Estimates for ideal, clean interfaces

P-6m2 WN(10-10) on Pm-3m CsPbCl3(100) was studied in ML-predicted r2SCAN+rVV10 (remark: this method failed a lab check: work of separation), where its work per unit area to separate the interface into two free surfaces equals 0.4 J/m². a bcc W(110)/FeB-type ZrGe(110) stack was studied in ML-predicted r2SCAN+rVV10, where its work per unit area to separate the interface into two free surfaces equals 3.8 J/m². Within ML-predicted r2SCAN+rVV10, a cubic TaN(100)/cubic Rb$_3$AuO(110) stack (remark: this method failed a lab check: work of separation) is found to have a work per unit area to separate the interface into two free surfaces of 0.4 J/m². Within ML-predicted r2SCAN+rVV10, an anti-ThCr2Si2-type Gd$_2$BiO$_2$(001)/rock-salt KI(110) stack (remark: this method failed a lab check: work of separation) is found to have a work per unit area to separate the interface into two free surfaces of 0.8 J/m². a hexagonal WN(10$\bar{1}$2)/orthorhombic YSi(010) stack was studied in ML-predicted r2SCAN+rVV10, where its work per unit area to separate the interface into two free surfaces equals 2.9 J/m². a fcc Pd(111)/tetragonal BaO$_2$(001) stack was studied in ML-predicted r2SCAN+rVV10 (remark: this method failed a lab check: work of separation), where its work per unit area to separate the interface into two free surfaces equals 0.9 J/m². Within ML-predicted r2SCAN+rVV10, Pm-3m TiTc(110) on P63/mmc Ta2GaC(0001) is found to have a work per unit area to separate the interface into two free surfaces of 5.6 J/m². Within ML-predicted r2SCAN+rVV10, Pm-3m FeNi3(100) on Pnma Ca2SiO4(100) (remark: this method failed a lab check: work of separation) is found to have a work per unit area to separate the interface into two free surfaces of 0.8 J/m². Within ML-predicted r2SCAN+rVV10, a hexagonal Ti$_5$Si$_3$(10$\bar{1}$1)/bcc K(110) stack is found to have a work per unit area to separate the interface into two free surfaces of 0.9 J/m². Within ML-predicted r2SCAN+rVV10, a fcc Au(110)/cubic Rb$_2$TeCl$_6$(111) stack (remark: this method failed a lab check: work of separation) is found to have a work per unit area to separate the interface into two free surfaces of 0.4 J/m². Within ML-predicted r2SCAN+rVV10, a bcc Ta(110)/tetragonal PdS(101) stack (remark: this method failed a lab check: work of separation) is found to have a work per unit area to separate the interface into two free surfaces of 4 J/m². a tetragonal Ni$_3$P(100)/fcc Cu(111) stack was studied in ML-predicted r2SCAN+rVV10, where its work per unit area to separate the interface into two free surfaces equals 3.1 J/m².